Output of a DFT surrogate for possibly hypothetical materials:

AgMgIn$_{2}$P$_{3}$O$_{12}$(110) surface (space group C2/c) / ML-PBEsol / ionization potential 6.34 eV
Cd2GaTaN4 (space group I-42m), (110) surface / ML-r2SCAN / ionization potential 5.12 eV